ML estimates for real and hypothetical materials:

Calculations on Cr5Ru2 in C2/m, monoclinic with ML-r2SCAN meta-GGA yield a colour CIELAB (L*) of 82.